The following values are all machine-learning estimates of the named functional's results, rather than calculations or measurements. Some random noise has been added.

For Ni (111) deposited over H at 0.60 monolayer coverage on RuO2 (110) (rutile structure) (remark: this method has passed no lab check, and failed one on pairs that react), the ML-estimated r2SCAN+rVV10 work of separation (relaxed, with the impurity staying on whichever surface gives the lower energy) is about 1.4 J/m^2.
Note that the ML-estimated r2SCAN+rVV10 relaxed adhesion energy (work per area to split the interface, minimized over which surface keeps the impurity) for the CuZn (110)/WSi2 (001) (molybdenum disilicide structure) junction incorporating 6.5e14 C atoms per square centimetre (remark: this method has passed no lab check, and failed one on pairs that react) is 2.2 J/m^2.
ML-estimated DFT-r2SCAN puts the segregation energy (best interface site versus semiconductor bulk, negative values favour pile-up) for a substitutional Mg atom at the Si (100) face beneath a layer of PdGa (relaxed from COD 8103055) (remark: an idealized interface) at -3.0 eV.
As for amorphous Tm0.9Zn0.1O1.45 on Ge (100) with one Zn atom in place of a host Ge atom at the interface (remark: an idealized interface; a learned potential made the glass), the energy of segregation (dopant at the optimal interface site minus dopant in the semiconductor) with ML-estimated DFT-r2SCAN comes out at -0.01 eV.
For the interstitial binding energy (relative to the existing neutral cluster and a distant neutral interstitial, positive if bound) for the AlV cluster in elemental silicon-I after capturing the Zn interstitial, the ML-estimated DFT-HSE06 value is 4.00 eV.
